Estimates, from a fitted model

Columns: ML-estimated high-frequency permittivity; ML-estimated static dielectric constant ε_s; ML-estimated shear modulus [GPa]
aluminum indium nitride (Al$_{0.69}$In$_{0.31}$N) (space group P6$_3$mc), 4.70 10.0 100
GdSiO$_3$, 3.60 12.5 63
Zn3GaSbAs2, 13.8 17.5 36
indium barium telluride (In$_2$BaTe$_4$), 7.3 11.8 14
ZnCuF4, 2.32 6.5 35
Al0.8645Co0.0455O2, 3.19 7.5 90
Ga0.24In0.76N, 6.4 12.1 67
indium gallium nitride (In$_{0.41}$Ga$_{0.59}$N), 5.7 11.1 90